Surrogate-model predictions for real and hypothetical materials:

Crystal  Space group  Functional  Volume per atom [Å³ per atom]
Al7 Hf1 Mn5  Pmm2  ML-r2SCAN  15
CsRbCdSnI4Br2  P21  ML-r²SCAN+rVV10  42